Read every value below as a machine-learned estimate of what the stated method would give, not as a calculation or measurement. Some random noise has been added.

In the case of Ni on Ga's site next to Sb on Ga's site in β-Ga2O3 (C2/m), the E_bind (neutral defects, > 0 is attractive) from surrogate HSE06 is 0.65 eV.
For a nearest-neighbor H_O–Co_Y pair in cubic Y2O3 (Ia-3, no. 206), surrogate HSE06 gives the pair binding energy for neutral defects (positive if bound) as 0.6 eV.
Estimated E$_b$ for neutral pair from neutral constituents (positive if bound) for the $\mathrm{O_{N}}$-$\mathrm{Au_{B}}$ associate in c-boron nitride (surrogate HSE06): 4.3 eV.
Turning to substitutional tellurium on the oxygen site next to copper at an interstitial site in rutile titania (P42/mnm), the surrogate HSE06 binding energy (positive if they attract) (between neutral defects) amounts to about -1.33 eV.
